{"compound": "rhombohedral Bi2SeS2", "space_group": "No. 166", "method": "ML-hybrid DFT (HSE06)", "birefringence": 0.835}
{"compound": "orthorhombic MgP2O6", "space_group": "No. 53", "method": "ML-hybrid DFT (HSE06)", "birefringence": 0.020}
{"compound": "tetragonal Ga2SiSe", "space_group": "No. 122", "method": "ML-r²SCAN and r²SCAN+rVV10", "birefringence": 0.063}
{"compound": "monoclinic InGaHfCl6", "space_group": "No. 5", "method": "ML-hybrid DFT (HSE06)", "birefringence": 0.065}
{"compound": "monoclinic Ag3Ga2AlS6", "space_group": "No. 6", "method": "ML-DFT (r2SCAN)", "birefringence": 0.071}
{"compound": "Li2Si5Mo3O20", "space_group": "Pnc2", "method": "ML-r²SCANh, of the electrons alone, at long wavelengths", "birefringence": 0.096}
{"compound": "K2MnSe2", "space_group": "Ibam", "method": "ML-hybrid DFT (HSE06)", "birefringence": 0.180}
{"compound": "monoclinic SiF5", "space_group": "No. 15", "method": "ML-r²SCAN and r²SCAN+rVV10", "birefringence": 0.082}
{"compound": "rhombohedral NaHoSe2", "space_group": "No. 166", "method": "ML-r²SCAN and r²SCAN+rVV10", "birefringence": 0.297}
{"compound": "rhombohedral MgGe(BO3)2", "space_group": "No. 148", "method": "ML-DFT (r2SCAN)", "birefringence": 0.128}
{"compound": "monoclinic MnGa2I8", "space_group": "No. 12", "method": "ML-hybrid DFT (HSE06)", "birefringence": 0.172}
{"compound": "monoclinic YAg2(SO4)4", "space_group": "No. 12", "method": "ML-r²SCAN and HSE06", "birefringence": 0.530}
{"compound": "SiOS", "space_group": "P21/c", "method": "ML-r²SCAN and r²SCAN+rVV10", "birefringence": 0.222}
{"compound": "Ge2SeS3O3", "space_group": "P21/m", "method": "ML-hybrid DFT (HSE06)", "birefringence": 0.287}
{"compound": "tetragonal Hg2SbO4", "space_group": "No. 139", "method": "ML-PBEsol+U", "birefringence": 0.451}
{"compound": "hexagonal Na3Gd3(BO3)4", "space_group": "No. 186", "method": "ML-DFT (r2SCAN)", "birefringence": 0.023}
{"compound": "Ba2IrO5", "space_group": "Pnma", "method": "ML-hybrid DFT (HSE06)", "birefringence": 0.114}
{"compound": "monoclinic SrCoO3", "space_group": "No. 14", "method": "ML-HSE06, on the structure from r²SCAN+U, of the electrons alone, at long wavelengths", "birefringence": 0.476}
{"compound": "monoclinic YCl3", "space_group": "No. 12", "method": "ML-r²SCAN+U+rVV10 and HSE06", "birefringence": 0.071}
{"compound": "triclinic KIr3Te8", "space_group": "No. 2", "method": "ML-DFT (r2SCAN)", "birefringence": 0.887}
{"compound": "rhombohedral K2NaY3S6", "space_group": "No. 166", "method": "ML-hybrid DFT (HSE06)", "birefringence": 0.208}
{"compound": "cubic Sr3SbN", "space_group": "No. 221", "method": "ML-r²SCAN and r²SCAN+rVV10", "birefringence": 0.007}
{"compound": "tetragonal BaCdSi2As4", "space_group": "No. 82", "method": "ML-DFT (r2SCAN)", "birefringence": 0.167}
{"compound": "orthorhombic RbCoBr4", "space_group": "No. 60", "method": "ML-hybrid DFT (HSE06)", "birefringence": 0.080}